crystal & functional & remark & interfacial work of separation [J m-2] \\
\hline
MoB$_{2}$(10$\bar{1}$4)/TiGe$_{2}$(111) interface & ML-r2SCAN+rVV10 & this method failed a lab check & 2.42 \\